Crystal & Space group & Functional & Estimated band gap Eg [eV] \\
\hline
MgIn₂GeP₄ & P2/m & ML-HSE06 & 0.00 \\
As3Sc5Se8 & R-3m & ML-HSE06 & 0.10 \\
Tl2Mg3Cl8 & C2/m & ML-HSE06 & 5.14 \\
Sc2S3 & C2/m & ML-GW (G0W0@r²SCAN) & 2.42 \\
MgZnIr₄F₁₈ & P1 & ML-HSE06 & 1.37 \\
NaMoF₄ & P2₁/c & ML-HSE06 & 3.80 \\
GdSc₃O₆ & P2₁/m & ML-HSE06 & 4.35 \\
Cs₂B₁₂I₁₂ & R3̄ & ML-HSE06 & 3.13 \\
Cs2Cu2ZrS4 & C222 & ML-G0W0 with spin-orbit coupling & 3.15 \\
Zn₄₇Cr₁₅Sn₂N₆₄ & Cm & ML-DD-r²SCANH with spin-orbit coupling & 1.97 \\
ZrV6O11 & C2/m & ML-HSE06 & 1.84 \\
Sr₂TiGaBO₇ & P2₁ & ML-HSE06 & 5.22 \\
ScIn₃PO₈ & P1̄ & ML-HSE06 & 2.60 \\
Ba₂CaZn₉Pd₁₂O₃₆ & Pc & ML-HSE06 & 2.15 \\
Sr₂YGeSe₅ & Cmc2₁ & ML-HSE06 & 0.00 \\
Sr₂YGaS₅ & Cmc2₁ & ML-HSE06 & 2.82 \\